Estimates, from a fitted model

Table. ML-estimated formation enthalpy [eV/atom].
NaSr<sub>8</sub>Se<sub>2</sub>Cl<sub>13</sub>, -2.66
Fd-3m CS, 0.47
AuO, -0.02
P63/mmc AsI5, -0.06
Cs<sub>2</sub>Cd<sub>3</sub>PdBr<sub>10</sub>, -1.20
NdAs5O14, -1.79
Ag<sub>2</sub>CuReS<sub>3</sub>, -0.30
Be(AlH<sub>4</sub>)<sub>2</sub>, -0.03
Fe2Sn3, -0.01
RbCrSe2, -1.01
dinickel germanide, -0.31
B2Te3, 0.06
Bi<sub>5</sub>PO<sub>10</sub>, -1.56
LaHg<sub>3</sub>, -0.49
AgLaCl<sub>4</sub>, -2.06
CeB<sub>2</sub>, -0.70
Rb<sub>2</sub>GeH<sub>6</sub>, -0.15
Sb<sub>0.5</sub>Bi<sub>0.5</sub>SeI, -0.32
TmI, -1.15
MgPt, -0.80
P21/m V4Se5, -0.92
Gd<sub>2</sub>SSe<sub>2</sub>, -2.23
Sr(HO)<sub>2</sub>, -2.01
Li<sub>3</sub>YSe<sub>4</sub>, -1.47
LiHfAg<sub>3</sub>Se<sub>4</sub>, -0.78
Cu<sub>8</sub>GeTe<sub>6</sub>, -0.14
silver hydride, 0.19
CeRhO3, -2.49
I4<sub>1</sub>/a YRbH<sub>4</sub>, -0.49
CoPt<sub>7</sub>, -0.04
CsMgF3, -3.56
H<sub>15</sub>C<sub>4</sub>N<sub>12</sub>, -0.05